According to ML-r2SCAN+rVV10, bilayer In2Te5 (remark: this method failed a lab check) has an ideal work of separation of 0.28 J/m².

According to ML-r2SCAN+rVV10 with HSE06 band edges, a Pt2B(0001) [P63/mmc]/CaO(100) [Fm-3m] stack (remark: this method failed a lab check) has a Schottky barrier Φ_n of 2.7 eV.

According to ML-HSE06, LiAgSc2Te2O2 (#166) has a formation energy from the elements of -2.0 eV atom⁻¹.

At the ML-r2SCAN level, Dy2MgTa2WN6 (Cmcm) shows an effective hole mass of 0.4 m₀.

According to ML-r2SCAN, a-Fe82Ni11Zr7 (remark: a learned potential made the glass) has a mass density ρ_m of 7.7 g cm⁻³.

At the ML-HSEsol level, SrAuScS3 (#8) shows an estimated electronic band gap of 1.2 eV.

According to ML-r2SCAN, NiAgGa4 (#71) has a bare plasma frequency ω_pl of 6.4 eV.

According to ML-HSE06 with spin–orbit coupling, the AlxGa1−xAs (x = 0.3125)/Al0.375Ga0.625As0.8125P0.1875 heterojunction, pseudomorphic on InP(001) (remark: this method failed a lab check) has a valence-band offset (Al0.3125Ga0.6875As minus Al0.375Ga0.625As0.8125P0.1875) of 0.1 eV.

According to ML-r2SCAN+rVV10, non-crystalline Si0.24C0.31H0.45 (1.553 g/cm3) (remark: a learned potential made the glass) has a ΔE_f of 0.0 eV atom⁻¹.

At the ML-r2SCAN+U level, Sr3Ca5Mn7TiO24 (Cm) shows an estimated electronic band gap of 1.0 eV.

At the ML-HSE06 with spin–orbit coupling level, the Si1−xGex (x = 0.40625)/Si1−xGex (x = 0.125) heterojunction, pseudomorphic on Si0.75Ge0.25(001) (remark: this method failed a lab check) shows a conduction-band offset (Si0.875Ge0.125 minus Si0.59375Ge0.40625) of -0.2 eV.

According to ML-r2SCAN, Sr and Ga on each other's sites in SrGa2O4 (Pnma) (charge: 0) has an antisite pair formation energy (nearby sites) of 3.7 eV.